Output of a DFT surrogate for materials that may not exist (not calculations)

Y6Cu2NiSn8Au7 (space group P1) by ML-r2SCAN → ρ(300 K) 33.6 μΩ cm
MgZn2Sn (space group Fm-3m) by ML-r2SCAN → ρ(300 K) 12.3 μΩ cm
Pt5TlP (space group P4/mmm) by ML-PBEsol with spin–orbit coupling → ρ(300 K) 24.2 μΩ cm
TiV2Al (space group I4/mmm) by ML-r2SCAN → ρ(300 K) 76 μΩ cm
Th2Sc2Mo3CN6 (space group R-3m) by ML-r2SCAN → ρ(300 K) 61 μΩ cm
MgRhPtIn (space group F-43m) by ML-r2SCAN → ρ(300 K) 7.9 μΩ cm
Ba9Al4In6Ir2 (space group R-3m) by ML-r2SCAN → ρ(300 K) 161 μΩ cm
U2Ta (space group P6/mmm) by ML-r2SCAN → ρ(300 K) 56 μΩ cm
Mo3Ge (space group Pm-3n) by ML-r2SCAN → ρ(300 K) 14.9 μΩ cm
Os2ZrGe (space group C2/m) by ML-PBEsol → ρ(300 K) 96 μΩ cm
SrPdO (space group R3m) by ML-PBEsol → ρ(300 K) 27.3 μΩ cm
Rh3CdAl2 (space group P4/mmm) by ML-r2SCAN → ρ(300 K) 4.7 μΩ cm
Y2Ta9Si3C9 (space group P63/mmc) by ML-r2SCAN → ρ(300 K) 57 μΩ cm
Sc5MgAu6 (space group Immm) by ML-r2SCAN → ρ(300 K) 34.4 μΩ cm
RhGa2Si2 (space group C2/m) by ML-r2SCAN → ρ(300 K) 37.0 μΩ cm
HoRhSb (space group Pnma) by ML-r2SCAN → ρ(300 K) 46 μΩ cm
Al4CrCu2Ir (space group I4/mmm) by ML-PBEsol → ρ(300 K) 18.5 μΩ cm
Sc3RhB2 (space group Pbcm) by ML-PBEsol with spin–orbit coupling → ρ(300 K) 109 μΩ cm
Sr4Cd3Sn (space group I4/mmm) by ML-PBEsol → ρ(300 K) 41.7 μΩ cm
Mg5Sn2 (space group Ibam) by ML-r2SCAN → ρ(300 K) 24.6 μΩ cm
TlTi4N5 (space group C2/m) by ML-PBEsol → ρ(300 K) 57 μΩ cm
Sr4Rh (space group C2/m) by ML-r2SCAN → ρ(300 K) 26.2 μΩ cm
Y3Zr2N4 (space group C2/m) by ML-r2SCAN → ρ(300 K) 44.3 μΩ cm
AgNi3B2 (space group P6222) by ML-r2SCAN → ρ(300 K) 19.6 μΩ cm
MnCoP (space group Pnma) by ML-r2SCAN → ρ(300 K) 61 μΩ cm
Ba2Y2In2Ga2Au (space group Cmc21) by ML-r2SCAN → ρ(300 K) 100 μΩ cm
Ba6ZnAs2 (space group P2/c) by ML-r2SCAN → ρ(300 K) 208 μΩ cm
ScZn2Ag (space group Cmcm) by ML-r2SCAN → ρ(300 K) 26.3 μΩ cm
Sc3SnN (space group Pm-3m) by ML-r2SCAN → ρ(300 K) 30.1 μΩ cm
Ta2CoNiB2 (space group Pmc21) by ML-r2SCAN → ρ(300 K) 71 μΩ cm
Sc2Mn3InCo12 (space group P2) by ML-r2SCAN → ρ(300 K) 39.8 μΩ cm
Cr2Pt9In (space group P4/mmm) by ML-PBEsol with spin–orbit coupling → ρ(300 K) 40.0 μΩ cm